Rough figures, taken from calculations and perturbed at random.

In approximate DFT-HSE06, the energy change on moving the impurity from bulk germanium to the interface associated with substitutional P on the Ge site at the GaAs/Ge(110) interface (1.46×10¹⁴ per cm²) is about -0.10 eV.
For Bi in place of Sb at the interface of InAs on GaSb(001) (1.33×10¹⁴ per cm²), we find the approximate DFT-HSE06 E_seg (relative to bulk GaSb) to be about -0.01 eV.
If approximate DFT-r2SCAN is used for interstitial Cl at the Si0.5Ge0.5/Si(111) interface (1.95×10¹⁴ per cm²) (remark: the alloy is an ordered stand-in), the resulting E_seg (relative to bulk Si0.5Ge0.5) is about 0.00 eV.
Based on approximate DFT-HSE06, the E_seg (relative to bulk In0.5Ga0.5As) for substitutional Zn on the Ga or In site at the In0.5Ga0.5As/InP(001) heterointerface (1.43×10¹⁴ per cm²) is estimated at -0.02 eV.
The E_seg (relative to bulk GaN) that approximate DFT-HSE06 assigns to substitutional Fe on the Ga or In site at the In0.25Ga0.75N/GaN(0001) heterointerface (2.85×10¹⁴ per cm²) (remark: a nearly equal site gives another shift) is -0.1 eV.
[approximate DFT-r2SCAN] The energy change on moving the impurity from bulk silicon to the interface for interstitial Li at the Ge/Si(110) interface (0.8×10¹⁴ per cm²) is -0.1 eV.
The approximate DFT-HSE06 value of the energy change on moving the impurity from bulk germanium to the interface for arsenic replacing germanium or silicon at the interface of Si0.5Ge0.5 grown on (001)-oriented germanium (1.55×10¹⁴ per cm²) (remark: the alloy is an ordered stand-in) is about -0.16 eV.
The table lists the approximate DFT-r2SCAN E_seg (relative to bulk GaAs) for substitutional B on the Ga or In site at the In0.25Ga0.75As/GaAs(001) heterointerface (1.56×10¹⁴ per cm²) as 0.0 eV.
In approximate DFT-r2SCAN, the E_seg (relative to bulk In0.25Ga0.75As) associated with interfacial As-site N in the In0.25Ga0.75As/GaAs(001) heterostructure (1.56×10¹⁴ per cm²) is about -0.03 eV.
Approximate DFT-r2SCAN energy change on moving the impurity from bulk germanium to the interface for interstitial Na at the Ge/Si0.25Ge0.75(001) interface (0.79×10¹⁴ per cm²) (remark: the alloy is an ordered stand-in): -0.01 eV.
Estimated E_seg (relative to bulk In0.5Al0.5As) for substitutional O on the As or P site at the In0.5Al0.5As/InP(001) heterointerface (1.43×10¹⁴ per cm²) (approximate DFT-r2SCAN): about 0.43 eV.
This section concerns F_i at the In0.5Al0.5As/InP(001) heterointerface (0.72×10¹⁴ per cm²), whose E_seg (relative to bulk In0.5Al0.5As) in approximate DFT-r2SCAN is 0.0 eV.
